Neural-network predictions for known or invented materials

tetragonal NaBa<sub>2</sub>WO<sub>4</sub>N in #99 by ML-DFT (r2SCAN) -> predicted band gap 2.47 eV
hexagonal IrAg<sub>2</sub>Sb in #185 by ML-r2SCAN+rVV10 -> predicted band gap 0.00 eV